K₂UInS₆ (potassium uranium indium sulfide) (space group P2₁/c, #14) was studied in ML-r2SCAN+rVV10, where its formation enthalpy equals -1.2 eV atom⁻¹.
Within ML-r2SCAN, a neutral In vacancy in Pd5InBi (space group P4/mmm) (In-rich) is found to have a defect formation enthalpy ΔHf of 3.3 eV.
Sb(0001) on a M′-fergusonite-structured YTaO₄(−111) substrate was studied in ML-r2SCAN+rVV10 with HSE06 band edges, where its φBn equals 2.0 eV.
Within ML-r2SCAN, the (131) face of Ni₂NbN₃ (nickel niobium nitride) (space group C2/m, #12) is found to have an E_vac − E_VBM of 4.5 eV.
Within ML-r2SCAN, the Ta₃Sc/amorphous Al₂O₃ interface (remark: a learned potential made the glass) is found to have an unrelaxed interfacial separation energy per unit area of 3.7 J/m².
Within ML-r2SCAN+rVV10, MgSiS₃ (space group P-1, #2) (temp. 300 K) is found to have a lattice thermal conductivity without isotope scattering of 4 W/mK.
Within ML-r2SCAN+rVV10 with HSE06 band edges, Nd on Te's site in AgInTe2 (space group I-42d) (remark: further charges may be stable; 4f levels left out) is found to have an acceptor ionization energy (0/-) of 0.6 eV.
Within ML-RPBE, the (10-11) face of Cu-Au compound CuAu₄ (space group R-3m, #166) is found to have a RPBE-calculated hydrogen adsorption energy ΔE_H* of 0.3 eV.